# A fitted model's guesses for real and hypothetical materials

ML-r2SCAN run on Al1 In3 La3 N2 (P-62m) finished: reflectance (450 nm) = 50.1 %
ML-r²SCAN+rVV10 run on Bi2 Ca1 Ni1 (P4/nmm) finished: reflectance (450 nm) = 41.9 %
ML-r2SCAN run on Ga4 Pd3 Sr1 (P4mm) finished: reflectance (450 nm) = 58.4 %
ML-r2SCAN run on In2 Pd4 Y1 Zn1 (P4/mmm) finished: reflectance (450 nm) = 42.5 %
ML-r²SCAN+rVV10 run on Ag2AuBiSe4 (I-4) finished: reflectance (450 nm) = 32.2 %
ML-r2SCAN run on Hf1 In4 N8 Y2 Zr1 (Pmm2) finished: reflectance (450 nm) = 26.1 %
ML-r2SCAN run on Ge3 Mo1 Si1 Te4 W3 (C222) finished: reflectance (450 nm) = 47.4 %
ML-r2SCAN run on Ba2 Pd4 Si3 Y1 (P-4m2) finished: reflectance (450 nm) = 39.6 %
ML-r2SCAN run on C1 Nb3 Pd1 (Cmcm) finished: reflectance (450 nm) = 50.4 %
ML-r2SCAN run on Ge8 Ni5 Sr2 Yb1 Zr2 (Pm) finished: reflectance (450 nm) = 44.5 %
ML-r2SCAN run on Ga2 Rh1 Sn2 (C2/m) finished: reflectance (450 nm) = 62.2 %
ML-r2SCAN run on Al3 Co1 Ge2 Nb3 (P-62m) finished: reflectance (450 nm) = 49.7 %
ML-r2SCAN run on Zr3Rh2PdZnNi2 (Amm2) finished: reflectance (450 nm) = 53.7 %
ML-r2SCAN run on RhSb2O6 (P42/mnm) finished: reflectance (450 nm) = 15.2 %
ML-r2SCAN run on C2 Sc1 Ti2 (C2/c) finished: reflectance (450 nm) = 36.7 %
ML-r2SCAN run on Pd1 Ru2 (I4/mmm) finished: reflectance (450 nm) = 74.6 %
ML-r2SCAN run on Ag4 Al1 Au2 Sr1 (R-3m) finished: reflectance (450 nm) = 67.2 %
ML-r2SCAN run on Rh6AgZn2 (Fmmm) finished: reflectance (450 nm) = 67.6 %
ML-r2SCAN run on Al5 Au5 Cu2 (C2/m) finished: reflectance (450 nm) = 65.0 %
ML-r2SCAN run on Al1 Ba5 Ge2 (I4/mcm) finished: reflectance (450 nm) = 41.8 %
ML-r2SCAN run on Ga12 Sc1 Zn3 (P4mm) finished: reflectance (450 nm) = 82.2 %
ML-r2SCAN run on Mo3GeC (I4/mcm) finished: reflectance (450 nm) = 52.3 %
ML-r2SCAN run on Ni2 P1 Pd1 (I-4) finished: reflectance (450 nm) = 47.5 %
ML-r2SCAN run on MgPd2Rh2 (Fmmm) finished: reflectance (450 nm) = 64.6 %